formula  theory  remark  effective work function [eV]
crystalline Pt3Nb on amorphous HfO2 with 2 O/nm² between them  ML-r²SCAN  a learned potential made the glass; this method failed a lab check  4.88
Ti3Zr on amorphous SiO2  ML-r²SCAN  a learned potential made the glass; this method failed a lab check  3.72
crystalline OsN/a-HfO2 gate stack, with 4.5 interfacial O atoms per nm²  ML-r²SCAN  a learned potential made the glass; this method failed a lab check  5.27
Al3Nb/a-Al2O3 gate stack  ML-r²SCAN  a learned potential made the glass; this method failed a lab check  3.73
Ru3Lu/a-HfO2 gate stack  ML-r²SCAN  a learned potential made the glass; this method failed a lab check  3.84
Ca3Pt/a-HfO2 gate stack  ML-r²SCAN  a learned potential made the glass; this method failed a lab check  3.26
crystalline Co3Ir on amorphous Al2O3 with 4.5 O/nm² between them  ML-r²SCAN  a learned potential made the glass; this method failed a lab check  5.65
Ta3Hf/a-HfSiO4 gate stack  ML-r²SCAN  a learned potential made the glass; this method failed a lab check  4.02
crystalline Pd3V/a-HfO2 gate stack  ML-r²SCAN  a learned potential made the glass; this method failed a lab check  4.54
PbW on amorphous HfSiO4 with 2 O/nm² between them  ML-r²SCAN  a learned potential made the glass; this method failed a lab check  4.57
AuIn/a-Al2O3 gate stack  ML-r²SCAN  a learned potential made the glass; this method failed a lab check  4.11
InW/a-Al2O3 gate stack  ML-r²SCAN  a learned potential made the glass; this method failed a lab check  4.12
Ca3Cr/a-HfO2 gate stack, with 7 interfacial O atoms per nm²  ML-r²SCAN  a learned potential made the glass; this method failed a lab check  3.32
Ru3Hf/a-SiO2 gate stack  ML-r²SCAN  a learned potential made the glass; this method failed a lab check  4.17
Tl3Ir on amorphous Al2O3 with 7 O/nm² between them  ML-r²SCAN  a learned potential made the glass; this method failed a lab check  4.94
crystalline Ta3Pb/a-SiO2 gate stack  ML-r²SCAN  a learned potential made the glass; this method failed a lab check  4.10